Compound  Space group  System  Method  Result
lithium indium telluride (LiIn$_{5}$Te$_{8}$)  C2  -  ML-r2SCAN+rVV10  bulk modulus K 25.2 GPa
NaCa$_{2}$Ga$_{7}$ intermetallic  C222  (100)-oriented surface  ML-DFT (r2SCAN)  workfunction 3.70 eV